crystal  method  remark  work of separation W<sub>sep</sub> [J m-2]
WC-type MoP(10-11) grown on cubic Na<sub>2</sub>Se(110), coincidence cell 3  ML-r2SCAN+rVV10  this method failed a lab check  1.01
Fm-3m NaBr(100) on Pnma SnSe(100)  ML-r2SCAN+rVV10  this method failed a lab check  0.26
rhombohedral Pd<sub>20</sub>Te<sub>7</sub>(11-20) grown on orthorhombic MgB<sub>4</sub>(001)  ML-r2SCAN+rVV10  this method failed a lab check  2.77
P4/nmm SnO(001) on I4/mmm Ba2HfS4(001)  ML-r2SCAN+rVV10  this method failed a lab check  0.32
R-3m KLuS2(0001) on R-3m Ba3P2O8(0001)  ML-r2SCAN+rVV10  this method failed a lab check  0.79
cubic ZrC(100) grown on orthorhombic LaYO<sub>3</sub>(100)  ML-r2SCAN+rVV10  this method failed a lab check  1.29
L12 CuAu<sub>3</sub>(100) grown on monoclinic Te<sub>2</sub>O<sub>5</sub>(001)  ML-r2SCAN+rVV10  this method failed a lab check  1.04
cubic Nb<sub>3</sub>Pt(100) grown on tetragonal Rb<sub>2</sub>HgO<sub>2</sub>(001), coincidence cell 2  ML-r2SCAN+rVV10  this method failed a lab check  2.08